Within ML-r2SCAN+rVV10, zinc carbodiimide (ZnCN$_{2}$) (space group Cm, No. 8) is found to have a hole effective mass m$_{h}$* of 1.30 m₀.
C$_{34}$H$_{28}$O$_{2}$ (space group P-1, No. 2) was studied in ML-r2SCAN+rVV10, where its hole effective mass m$_{h}$* equals 8.0 m₀.
C$_{17}$H$_{12}$Br$_{2}$N$_{4}$O$_{2}$S (space group P-1, No. 2) was studied in ML-r2SCAN+rVV10, where its hole effective mass m$_{h}$* equals 8.3 m₀.
PtP10N2H10Cl4 (space group C2/m) was studied in ML-r2SCAN+rVV10, where its hole effective mass m$_{h}$* equals 3.04 m₀.
Within ML-r2SCAN+rVV10, averaged at 300 K, B$_{4}$GdHo$_{3}$O$_{12}$ (space group R-3c, No. 167) is found to have a ⟨m$_{h}$*⟩ of 2.38 m₀.
SrOsF7 (space group P-1) was studied in ML-r2SCAN+rVV10, where its hole effective mass m$_{h}$* equals 19.0 m₀.
Within ML-r2SCAN+rVV10, AlInMnTe$_{4}$ (space group I-4, No. 82) is found to have a hole effective mass m$_{h}$* of 1.07 m₀.
CoO$_{4}$Sb (space group P-42$_{1}$m, No. 113) was studied in ML-r2SCAN+U, where its hole effective mass m$_{h}$* equals 2.23 m₀.
Within ML-r²SCAN, NbO$_{4}$Rb$_{3}$ (space group C2/m, No. 12) is found to have a hole effective mass m$_{h}$* of 11.6 m₀.
KO$_{3}$RbSn$_{2}$ (space group R-3m, No. 166) was studied in ML-HSE06 with spin-orbit coupling where it matters, averaged at 300 K, over all directions, where its ⟨m$_{h}$*⟩ (HSE06) equals 0.289 m₀.
Within ML-r2SCAN+U, F$_{8}$V$_{2}$Zr (space group C2/m, No. 12) is found to have a hole effective mass m$_{h}$* of 18.8 m₀.
Cu$_{2}$HgS$_{6}$Si$_{2}$ (space group P2$_{1}$, No. 4) was studied in ML-r2SCAN+rVV10, where its hole effective mass m$_{h}$* equals 1.77 m₀.
Within ML-r2SCAN+rVV10, As$_{3}$CrSc$_{2}$Se$_{9}$ (space group Fd-3m, No. 227) is found to have a hole effective mass m$_{h}$* of 0.87 m₀.
FeK$_{2}$O$_{10}$RuS$_{2}$ (space group P3, No. 143) was studied in ML-r²SCAN, where its hole effective mass m$_{h}$* equals 16.8 m₀.
Within ML-r2SCAN+rVV10, Sr2TeS (space group R-3m) is found to have a hole effective mass m$_{h}$* of 0.70 m₀.
Within ML-r²SCAN, Li6CaBr8 (space group P1) is found to have a hole effective mass m$_{h}$* of 2.47 m₀.
ScUSe4 (space group C2/m) was studied in ML-r2SCAN+rVV10, where its hole effective mass m$_{h}$* equals 1.38 m₀.
AcKO$_{8}$W$_{2}$ (space group P-3m1, No. 164) was studied in ML-r²SCAN, where its hole effective mass m$_{h}$* equals 4.4 m₀.
TlLuBeS3 (space group P21/m) was studied in ML-r2SCAN+rVV10, where its hole effective mass m$_{h}$* equals 0.77 m₀.
Within ML-r2SCAN+rVV10, Cs$_{2}$Pu$_{2}$S$_{6}$U (space group C2/m, No. 12) is found to have a hole effective mass m$_{h}$* of 8.4 m₀.
Within ML-r2SCAN+rVV10, Mo2O3S (space group P-6m2) is found to have a hole effective mass m$_{h}$* of 1.14 m₀.
Br$_{4}$InY (space group C2/m, No. 12) was studied in ML-r2SCAN+rVV10, where its hole effective mass m$_{h}$* equals 0.76 m₀.
Within ML-r2SCAN+rVV10, Ca$_{5}$O$_{10}$Sb$_{2}$ (space group P2$_{1}$/c, No. 14) is found to have a hole effective mass m$_{h}$* of 7.1 m₀.
Al$_{2}$BiSb (space group Pmc2$_{1}$, No. 26) (carriers: holes) was studied in ML-HSE06 with spin-orbit coupling where it matters, averaged at 300 K, over all directions, where its ⟨m$_{h}$*⟩ (HSE06) equals 0.306 m₀.